Rough figures, taken from calculations and perturbed at random

Calculations on a complex of B replacing a Si atom and Ga replacing a Si atom in diamond cubic Si [Fd-3m] with approximate HSE06 yield a neutral-state association energy of 0.4 eV. Calculations on the nearest-neighbour configuration of a vacancy on the Ga sublattice and the Te_Sb substitutional defect in zinc-blende GaSb with approximate HSE06 yield a binding energy at E_F = the valence band's top of 0.91 eV. With approximate HSE06, we obtain for a phosphorus atom occupying a silicon site next to the zirconium vacancy in zircon, ZrSiO4 (remark: P_Si–v_Zr can rearrange into a lower defect) a binding energy (positive if they attract) (P_Si(+1) + v_Zr(-2) → P_Si–v_Zr(-1)) of 1.23 eV. With approximate HSE06, we obtain for substitutional Sn on the Si site and the Mg-on-Si substitution side by side in quartz (SiO2) [P3221] a binding energy at E_F = mid-gap of -0.08 eV. With approximate HSE06, we obtain for the nearest-neighbour pair of a single As vacancy and the Be-on-Al substitution in zinc-blende AlAs (remark: the host may rearrange around Be_Al–v_As(-2)) a pair binding energy at total charge -2 of -0.37 eV. Calculations on the nearest-neighbour pair of substitutional Zr on the Hf site and W at a site normally held by Hf in monoclinic HfO2 with approximate HSE06 (remark: some electrons of W_Hf–Zr_Hf(-3) may be the host's own; some electrons of W_Hf(-3) may be the host's own) yield a binding energy (attraction positive) for W_Hf(-3) + Zr_Hf(0) → W_Hf–Zr_Hf(-3) of 0.38 eV. Calculations on Ga on Zn's site next to Mg on Zn's site in InGaZnO4 [P2/m] (an ordered alloy) with approximate HSE06 yield a fixed-charge binding energy (q = +1) of 0.43 eV. Calculations on a complex of a C_O substitution and Ti replacing a Zr atom in monoclinic ZrO2 with approximate HSE06 yield a binding energy (positive if they attract) (between neutral defects) of 0.89 eV. With approximate HSE06, we obtain for substitutional Ca on the Al sublattice paired with Y at an Al site in α-Al2O3 a binding energy of the neutral pair of 0.51 eV. Calculations on a vacant C site directly beside O occupying one C site in C [Fd-3m] with approximate HSE06 yield a binding energy at E_F = mid-gap of 5.08 eV. Calculations on N substituting for O paired with Ca at a site normally held by Y at nearest-neighbour distance in cubic Y2O3 [Ia-3] with approximate HSE06 (remark: the host may rearrange around Ca_Y–N_O(+5); Ca_Y–N_O(+5) may not be converged; the host may rearrange around Ca_Y(+1)) yield an energy gain upon Ca_Y(+1) + N_O(+4) → Ca_Y–N_O(+5) of 1.22 eV. With approximate HSE06, we obtain for a vacancy on the Ga sublattice in the first coordination shell of a single Mg atom replacing Ga in zinc-blende GaP [F-43m] (remark: Mg_Ga–v_Ga can rearrange into a lower defect; v_Ga can rearrange into a lower defect) a defect-pair binding energy for Mg_Ga(-1) + v_Ga(-2) → Mg_Ga–v_Ga(-3) of -0.72 eV. With approximate HSE06, we obtain for the nearest-neighbour pair of substitutional Li on the Ga site and a single C atom replacing N in wurtzite GaN [P63mc] (remark: C_N–Li_Ga(+3) can rearrange into a lower defect; C_N–Li_Ga can rearrange into a lower defect; the host may rearrange around C_N(+3)) a binding energy of the pair in charge state +3 of 5.74 eV. With approximate HSE06, we obtain for interstitial O beside Ta replacing a Hf atom in HfZrO4 [Pc] (an ordered alloy) a binding energy associated with Ta_Hf(+1) + O_i(-2) → Ta_Hf–O_i(-1) of 0.4 eV. Calculations on a single Si atom replacing Ga in the first coordination shell of the In_Ga substitutional defect in ZB GaAs with approximate HSE06 yield an energy gain upon In_Ga(0) + Si_Ga(+1) → In_Ga–Si_Ga(+1) of -0.33 eV. Calculations on Al on Ge's site next to As on Ge's site in argutite (GeO2) with approximate HSE06 yield a binding energy (Fermi level at the conduction band's bottom) of 0.16 eV. With approximate HSE06, we obtain for the F_O-V_O pair in rutile SnO2 a binding energy (positive if they attract) (F_O(+1) + v_O(0) → F_O–v_O(+1)) of 0.65 eV. Calculations on chlorine at an oxygen site paired with chlorine at an oxygen site in cuprite Cu2O with approximate HSE06 (remark: the host may rearrange around Cl_O(-1)) yield a fixed-charge binding energy (q = -1) of 1.4 eV. With approximate HSE06, we obtain for Mg on In's site next to Mg on In's site in bixbyite In2O3 (remark: the host may rearrange around Mg_In–Mg_In(+1); the host may rearrange around Mg_In(+1)) a binding energy (positive if they attract) (Mg_In(0) + Mg_In(+1) → Mg_In–Mg_In(+1)) of 1.47 eV. Calculations on the nearest-neighbour pair of In on the Ge sublattice and Ga occupying one Ge site in germanium with approximate HSE06 yield a complex binding energy with E_F at the conduction band's bottom of -0.34 eV. Calculations on interstitial hydrogen beside phosphorus on the selenium site in 2H-WSe2 with approximate HSE06 yield a binding energy of the neutral pair of 2.07 eV. With approximate HSE06, we obtain for F occupying one O site directly beside a single N atom replacing O in rhombohedral LaAlO3 (remark: the host may rearrange around F_O–N_O(+3); the host may rearrange around N_O(+2)) a binding energy (positive if they attract) (F_O(+1) + N_O(+2) → F_O–N_O(+3)) of 0.29 eV. Calculations on the nearest-neighbour pair of Na on the Ca sublattice and O occupying one F site in cubic CaF2 with approximate HSE06 (remark: the host may rearrange around Na_Ca–O_F(0)) yield a binding energy in the neutral charge state of 1.61 eV. Calculations on the C_Si-F_i pair in 4H-SiC with approximate HSE06 (remark: the host may rearrange around C_Si–F_i(0); C_Si–F_i can rearrange into a lower defect) yield a binding energy for all-neutral constituents of 0.88 eV.